# Surrogate-model predictions for possibly hypothetical materials (not first-principles results)

ML-DFT-r2SCAN run on W2Pt2Ir9Cr2Mn [Pmmm] finished: shear wave velocity = 2.93 km s⁻¹
ML-DFT-r2SCAN run on Ba2ScVO6 [C2/m] finished: shear wave velocity = 3.64 km s⁻¹
ML-DFT-r2SCAN run on GaLiSi4O10 [P2/c] finished: shear wave velocity = 3.85 km s⁻¹
ML-DFT-r2SCAN run on AlPt4Ti3Ge4 [R3m] finished: shear wave velocity = 2.30 km s⁻¹